A fitted model's guesses for known or invented materials

cobalt aluminum germanide Co₂AlGe [#123] by ML-DFT (r2SCAN) → electron-phonon resistivity at 300 K 10 μΩ·cm
amorphous In53Sn32Ge8Si7 oxide by ML-r2SCAN+rVV10 (remark: a learned potential made the glass) → ρ 6.3 g/cm3